Machine-learning estimates, not calculations

When cubic ScN(100) on a monoclinic La2SiO5(010) substrate is calculated with ML-r2SCAN+rVV10, the interfacial work of separation is 0.87 J m-2.
When face-centered cubic Au(110) on a monoclinic TiO(201) substrate is calculated with ML-r2SCAN+rVV10, the interfacial work of separation is 2.74 J m-2.